A fitted model's guesses for materials that may not exist

1. CuRu(1 0 0) (Pmma): an ML model of the study of adsorption in HSE06+D4 (starting from r2SCAN's structures) ΔE_ads(CO) at the HSE06-D4 level -2.05 eV
2. CuEu₂H₆(1 0 0) (I4/mmm): ML-RPBE RPBE ΔE_ads(*H) -0.02 eV
3. Fe₂MgSe₃(0 0 1) (P2₁/m): ML-r²SCAN r²SCAN ΔE_ads(H) 0.99 eV
4. TiZr₃(1 0 0) (Pm3̄m): ML-BEEF-vdW, on RPBE's structures H adsorption energy (BEEF-vdW) -0.80 eV
5. Bi₂Na₄S(1 0 3) (I4/mmm): ML-RPBE DFT-RPBE CO adsorption energy -0.11 eV
6. Y2Tm2SnPtO7 (P-1), (101) surface: an ML model of the study of adsorption in HSE06+D4 (starting from r2SCAN's structures) energy change on fluorine adsorption using the HSE06 hybrid functional with Grimme's D4 dispersion -1.02 eV
7. Cu₄SbSi(2 1 0) (P2₁/m): ML-RPBE RPBE ΔE_ads(*S) -0.80 eV
8. Cr₄N₅Na(3 1 2̄) (C2/m): ML-RPBE RPBE ΔE_ads(*H) -0.47 eV
9. S₄Tb₅(101̄10) (R3̄m): ML-RPBE RPBE ΔE_ads(*H) -0.66 eV
10. As₁₆Ga₁₅In(101̄0) (P3m1): an ML model of the study of adsorption in HSE06 (starting from r2SCAN's structures) E_ads(S) from HSE06 0.16 eV
11. FeNiSi₄(1 0 1) (P4/mmm): an ML model of the study of adsorption in HSE06+D4 (starting from r2SCAN's structures) energy change on nitrogen adsorption using the HSE06 hybrid functional with Grimme's D4 dispersion 0.22 eV
12. Au₃Bi(0 0 1) (Pmmn): ML-RPBE DFT-RPBE CO adsorption energy -0.13 eV
13. Bi₁₆MoZr₁₅(1 0 0) (Im3̄m): ML-RPBE RPBE ΔE_ads(*N) -1.70 eV
14. B₂BaH₂(0 0 1) (I4/mmm): an ML model of the study of adsorption in HSE06+D4 (starting from r2SCAN's structures) ΔE_ads(OH) at the HSE06-D4 level -0.94 eV
15. PTe₇Ti₈(112̄0) (R3m): an ML model of the study of adsorption in HSE06+D4 (starting from r2SCAN's structures) energy change on hydrogen adsorption using the HSE06 hybrid functional with Grimme's D4 dispersion -1.08 eV
16. Bi₂Cu₆Ni₃Pd₂(0 3 1) (Imma): ML-r²SCAN r²SCAN ΔE_ads(F) -0.57 eV